Surrogate-model predictions for possibly hypothetical materials

[ML-r2SCAN+rVV10] tantalum monoboride (101) (CrB structure)/chromium(110) interface (remark: this method failed a lab check): work of separation = 4.33 J/m²
[ML-r2SCAN+rVV10] iridium oxide (110) (rutile structure)/gallium(010) interface (remark: this method failed a lab check): work of separation = 2.67 J/m²
[ML-r2SCAN+rVV10] strontium oxide (110) (rock salt structure)/gold(111) interface (remark: this method failed a lab check): work of separation = 1.19 J/m²
[ML-r2SCAN+rVV10] ditantalum silicide (101) (CuAl2 structure)/Pt3Sn(111) interface (remark: this method failed a lab check): work of separation = 4.20 J/m²
[ML-r2SCAN+rVV10] Cd(0001) on TaN-ended TaN(10−11) (tungsten carbide structure) (remark: this method failed a lab check): work of separation = 1.64 J/m²
[ML-r2SCAN+rVV10] disilicon dinitride oxide (110) (sinoite structure)/potassium(110) interface (remark: this method failed a lab check): work of separation = 1.17 J/m²
[ML-r2SCAN+rVV10] Ta-ended ditantalum boride (001) (CuAl2 structure)/palladium(111) interface (remark: this method failed a lab check): work of separation = 5.52 J/m²
[ML-r2SCAN+rVV10] osmium diboride (110) (ruthenium diboride structure)/palladium(001) interface (remark: this method failed a lab check): work of separation = 4.15 J/m²
[ML-r2SCAN+rVV10] sodium tantalate (120) (orthorhombic perovskite structure)/Cu3Au(111) interface (remark: this method failed a lab check): work of separation = 0.62 J/m²
[ML-r2SCAN+rVV10] dititanium nitride (110) (anti-rutile structure)/platinum(111) interface (remark: this method failed a lab check): work of separation = 4.79 J/m²
[ML-r2SCAN+rVV10] Tl(0001) on LaScO3(010) (orthorhombic perovskite structure) (remark: this method failed a lab check): work of separation = 1.03 J/m²
[ML-r2SCAN+rVV10] CuZn(110) on CaO(110) (rock salt structure) (remark: this method failed a lab check): work of separation = 1.51 J/m²